Surrogate-model predictions

[estimated r2SCAN+rVV10] Mg(0001) in contact with MoSi₂(101) (molybdenum disilicide type) (remark: this method has passed no lab check, and failed one on pairs that react): work of separation = 2.08 J/m²
[estimated r2SCAN+rVV10] Co₂Si(101)/Cu(100) stack: work of separation = 3.55 J/m²
[estimated r2SCAN+rVV10] NdGa₂(101̄2)/hexagonal NbN(101̄0) stack: work of separation = 2.24 J/m²
[estimated r2SCAN+rVV10] Pd₃Sn(111)/PbClF(001) stack (remark: this method failed a lab check: work of separation): work of separation = 0.46 J/m²
[estimated r2SCAN+rVV10] Pd(100)/PdAs₂(110) stack: work of separation = 3.09 J/m²
[estimated r2SCAN+rVV10] Pd₂Si(101̄0)/SrNiF₆(101̄0) stack (remark: this method failed a lab check: work of separation): work of separation = 2.56 J/m²
[estimated r2SCAN+rVV10] Fm-3m Co2FeSi(111) on Cmcm AgCuS(001) (remark: this method failed a lab check: work of separation): work of separation = 2.71 J/m²
[estimated r2SCAN+rVV10] P-3m1 ZrTe2(0001) on Amm2 BaTiO3(010) (remark: this method failed a lab check: work of separation): work of separation = 0.31 J/m²
[estimated r2SCAN+rVV10] P4/mmm BaNb7O9(001) on P4mm PbTiO3(210) (remark: this method failed a lab check: work of separation): work of separation = 1.6 J/m²
[estimated r2SCAN+rVV10] TiAl₃(001)/Be₂C(111) stack (remark: this method failed a lab check: work of separation): work of separation = 2.02 J/m²
[estimated r2SCAN+rVV10] LuRh₂(110)/Ta₃Al₂C(110) stack: work of separation = 5.41 J/m²
[estimated r2SCAN+rVV10] Pnma PtGe(001) on P-4m2 Si3Ge(110) [diamond structure (100)] (remark: this method failed a lab check: work of separation): work of separation = 2.59 J/m²
[estimated r2SCAN+rVV10] monoclinic MoO₂(100)/NaF(100) stack (remark: this method failed a lab check: work of separation): work of separation = 0.74 J/m²
[estimated r2SCAN+rVV10] P21/m TaS3(10-1) on P63/mmc Zr(10-10): work of separation = 3.76 J/m²
[estimated r2SCAN+rVV10] ZrRh₃(110)/Na(100) stack: work of separation = 1.67 J/m²
[estimated r2SCAN+rVV10] Ag₃PO₄(100)/SnF₄(001) stack: work of separation = 0.45 J/m²
[estimated r2SCAN+rVV10] TaSi₂(101̄1)/RbYS₂(0001) stack (remark: this method failed a lab check: work of separation): work of separation = 0.37 J/m²
[estimated r2SCAN+rVV10] Pnma PtSi(011) on P-421c Pd4S(100): work of separation = 3.69 J/m²
[estimated r2SCAN+rVV10] Mg(0001) in contact with BeAl₂O₄(101) (olivine type) (remark: this method failed a lab check: a work of adhesion's change between two substrates): work of separation = 1.25 J/m²
[estimated r2SCAN+rVV10] Ru(0001)/ZnAl₂S₄(110) stack (remark: this method failed a lab check: work of separation): work of separation = 1.79 J/m²
[estimated r2SCAN+rVV10] HoAs(100)/TiC(100) stack: work of separation = 1.18 J/m²
[estimated r2SCAN+rVV10] Sr(111) in contact with Pt-ended PtCoO₂(0001) (delafossite type) (remark: this method has passed no lab check, and failed one on pairs that react): work of separation = 3.65 J/m²
[estimated r2SCAN+rVV10] BaHfN₂(001)/NaBr(110) stack: work of separation = 0.41 J/m²
[estimated r2SCAN+rVV10] NiTe₂(0001)/NbAs₂(001) stack: work of separation = 1.59 J/m²